Estimates for ideal, clean interfaces

ML-predicted r²SCAN+rVV10 predicts that I4/mmm Pt2Si(100) on Pm-3m ErMg(100) has a work per unit area to separate the interface into two free surfaces of 3.77 J m⁻².
ML-predicted r²SCAN+rVV10 gives Ti9Se2(100) [Pbam] on top of HfTe2(0001) [P-3m1] a work per unit area to separate the interface into two free surfaces of 1.66 J m⁻².